Output of a DFT surrogate (not first-principles results)

compound  space group  system  method  ionization potential [eV]
CuAl2O2(AsO4)  C2  (201) surface  ML-r2SCAN  5.64
Ag2SiSe3 (310)  Imm2  -  ML-r2SCAN+rVV10  5.52
ordered CsIn0.4Ga0.6Se2 (101)  Pmmn  -  ML-r2SCAN  4.36
K3SbO (011)  P-1  -  ML-r2SCAN  2.08
Tl2CdSnO4 (110)  I-42m  -  ML-r2SCAN+rVV10  5.03
Si5H5N3S3  C2/c  (10-1) surface  ML-r2SCAN+rVV10  5.98
Ba3As2Te2S4 (0001)  R-3m  -  ML-r2SCAN+rVV10  5.51
SnV2O5 (100)  Cc  -  ML-r2SCAN+U+rVV10  4.93
Sr2BeZn3P4 (010)  C2/m  -  ML-r2SCAN  3.91
TlIn2F7 (001)  C2/m  -  ML-r2SCAN+rVV10  7.60
K2LiAlBi2 (110)  Ibam  -  ML-r2SCAN+rVV10  2.85
Mg2NiTeO6 (331)  Fm-3m  -  ML-r2SCAN  5.98
LiTaO3  C2/c  (110) surface  ML-r2SCAN  7.97
barium ruthenate (01-11)  P321  -  ML-r2SCAN  3.62
SnZr2O6  P42/mnm  (110) surface  ML-r2SCAN+rVV10  7.54
lithium bromide (110)  I-42m  -  ML-r2SCAN  7.47